| crystal | space group | functional | remark | result |
|---|---|---|---|---|
| bilayer of CrGeTe3 | - | ML-r²SCAN+rVV10 | this method failed a lab check | work of separation 0.286 J/m² |
| NaN3 | C2/m, no. 12 | ML-DFT (r2SCAN) | - | electronic permittivity 2.36 |